However they are worded, all statements below give machine-learned estimates of the named method's results, not calculations or measurements. Some random noise has been added.

If you need the Eb (neutral pair from neutral constituents, > 0 is attractive) for Be on Ge's site next to interstitial Hf in diamond-cubic Ge (Fd-3m), ML-predicted HSE06 gives 1.85 eV.
For reference, the ML-predicted HSE06 pairing energy for neutral pair from neutral constituents (positive if bound) for the Pt-Nb pair (Pt_Si–Nb_i) in elemental silicon-I is 2.1 eV.
Within ML-predicted r2SCAN+rVV10, the work of separation after relaxation for Pd (111)/TiN (001) with S at an areal density of 3.4 nm^-2 between film and substrate (remark: this method has passed no lab check, and failed one on pairs that react) comes to 2.0 J/m2.
ML-predicted r²SCAN puts the interfacial segregation energy for an extra Ag atom between lattice sites placed at the WB-on-Si (110) interface (remark: an idealized interface) at -2.4 eV.
The table lists the ML-predicted r²SCAN interfacial segregation energy (energy at the preferred interface site, taking the semiconductor interior as zero) for the In-on-Si substitution at the interface of BaSi on Si (001) (remark: an idealized interface) as -2.5 eV.
Within ML-predicted r²SCAN, the segregation energy (energy change on moving the dopant from inside the semiconductor to its most stable interface site) for interstitial Na placed at the VSi2-on-Ge (110) interface (remark: an idealized interface) comes to -1.8 eV.
For the Pd (111)-on-polar orthorhombic hafnia-type HfO2 (110) interface carrying 8.2 atoms of Cl per square nanometre (remark: this method failed a lab check: a work of adhesion's change between two substrates), the work of separation (relaxed separated slabs minus the joined interface, per unit area, with the impurity on its preferred side) expected from ML-predicted r2SCAN+rVV10 is about 0.94 J/m2.
Applied to the AgMg (110)-on-LaScO3 (100) interface carrying F at 2/3 monolayer coverage (remark: this method failed a lab check: a work of adhesion's change between two substrates), ML-predicted r2SCAN+rVV10 gives the relaxed work of adhesion as 1.1 J/m2.
With the ML-predicted r2SCAN+rVV10 functional, the relaxed separation work for Sc (0001) on B-terminated ZrB2 (0001) with F at 0.43 monolayer coverage where the two meet (remark: this method has passed no lab check, and failed one on pairs that react) works out to about 6.64 J/m2.
The ML-predicted HSE06 value of the binding energy (positive if they attract) (between neutral defects) for Ta on W's site next to interstitial F in 2H-WSe2 (P63/mmc) is 0.9 eV.
The entry for ScSi on SiGe (001) with the C-on-Si substitution at the interface (remark: an idealized interface) records the ML-predicted r²SCAN interfacial dopant segregation energy as -1.4 eV.
For TiSi (210) covered first with 12.4 F atoms per square nanometre and then with Ca (111) (remark: this method has passed no lab check, and failed one on pairs that react), ML-predicted r2SCAN+rVV10 gives the work of separation after relaxation as 1.49 J/m2.
In ML-predicted HSE06, the binding energy for neutral defects (> 0 is attractive) associated with the C_La-Se_O complex in rhombohedral AlLaO3 (R-3c, #167) is 1.75 eV.
With ML-predicted r²SCAN, the interfacial dopant segregation energy for Sc at an interstitial site at the junction of V3Rh and SiGe (001) (remark: an idealized interface) is -3.61 eV.
If you need the total complex binding energy (summed formation energies of the neutral constituents minus that of the neutral cluster) for the vacancy-centred Sb2Ga2V cluster in diamond cubic Si (Fd-3m), ML-predicted HSE06 gives 5.9 eV.
ML-predicted HSE06 predicts the pairing energy for neutral pair from neutral constituents (> 0 is attractive) for a platinum–nitrogen defect pair (Pt_i–N_Si) in zinc-blende SiGe (alloy with ordered site occupancy) to be 1.1 eV.
For a C substitutional on Se paired with a vanadium interstitial defect in 2H-tungsten diselenide, we find the ML-predicted HSE06 association energy (energy cost of separating the pair) for neutral pair from neutral constituents to be about 3.04 eV.
Our ML-predicted HSE06 estimate of the overall binding energy for the Ga2Mg2V complex in diamond-cubic Ge (Fd-3m) (remark: all defects neutral) is 3.7 eV.
